A machine-learned model estimated all of the following values to approximate the stated functional; they are not calculations or measurements. Some random noise has been added.

Note that the ML-estimated DFT-r2SCAN segregation energy (minimum dopant energy over interface sites minus its energy within the semiconductor) for an extra Mn atom between lattice sites at the interface of silicon(111) with an overlayer of triiron silicide (D03) (remark: an idealized interface) is -2.1 eV.
In ML-estimated DFT-r2SCAN, the segregation energy (final minus initial energy as the dopant leaves the semiconductor interior for the best interface site) associated with the Pd_i defect placed at the titanium disilicide (C54)-on-SiGe(110) interface (remark: an idealized interface) is about -1.8 eV.
For a system consisting of a single Ga atom replacing Ge at the germanium(110) face beneath a layer of HfGe (remark: an idealized interface), the ML-estimated DFT-r2SCAN interfacial segregation energy is about -0.2 eV.
With exchange and correlation described by ML-estimated DFT-r2SCAN, the dopant segregation energy (positive if the dopant prefers the semiconductor interior to every interface site) for substitutional C at the boundary between silicon(001) and a film of a-AlO1.29N0.14 (remark: an idealized interface; a learned potential made the glass) is -0.4 eV.
The ML-estimated DFT-r2SCAN value of the dopant segregation energy (best interface site relative to the semiconductor interior, negative if the interface is preferred) for Sn on the Si sublattice at the interface of tungsten (bcc) on silicon(111) (remark: an idealized interface) is about 0.02 eV.
Note on the TaPd3/germanium(001) interface with the Hf_i defect (remark: an idealized interface): segregation energy with ML-estimated DFT-r2SCAN is about -2.3 eV.
This section concerns rhodium germanide on SiGe(110) with P at a site normally held by Si at the interface (remark: an idealized interface), whose dopant segregation energy in ML-estimated DFT-r2SCAN is about -1.20 eV.
Evaluating the interfacial segregation energy (energy at the preferred interface site, taking the semiconductor interior as zero) for substitutional P on the Si site at an interface site in the a-Y2O3/silicon(001) stack (remark: an idealized interface; a learned potential made the glass) with ML-estimated DFT-r2SCAN gives about -0.75 eV.
ML-estimated DFT-r2SCAN predicts the segregation energy per atom (most stable interface position minus a position inside the semiconductor) for a single vanadium interstitial at the plane of contact between Au2Ga and silicon(110) (remark: an idealized interface) to be about -0.87 eV.
ML-estimated DFT-r2SCAN predicts the segregation energy for an interface between LaCu2 and SiGe(001) containing substitutional Bi on the Si site (remark: an idealized interface) to be about -2.01 eV.
The segregation energy per atom (most stable interface position minus a position inside the semiconductor) obtained with ML-estimated DFT-r2SCAN for a single vanadium interstitial at the buried interface of TiCr2 (relaxed from COD 1525361)-covered silicon(111) (remark: an idealized interface) is about -2.7 eV.
For Sb substituting for Ge at the buried interface of lanthanum monosulfide-covered germanium(001) (remark: an idealized interface), the ML-estimated DFT-r2SCAN dopant segregation energy is -1.0 eV.
The ML-estimated DFT-r2SCAN prediction for the bulk-to-interface segregation energy of one Se atom in place of a host Si atom where Pd3B (relaxed from COD 1511295) meets silicon(001) (remark: an idealized interface) is -2.1 eV.
Note that the ML-estimated DFT-r2SCAN segregation energy (energy change on moving the dopant from inside the semiconductor to its most stable interface site) for the Ga_Si substitutional defect at the interface that silicon(110) forms with silver (remark: an idealized interface) is -0.87 eV.
For one B atom in an interstitial position at the boundary between germanium(110) and a film of ruthenium (remark: an idealized interface), the segregation energy per atom (most stable interface position minus a position inside the semiconductor) expected from ML-estimated DFT-r2SCAN is -4.4 eV.
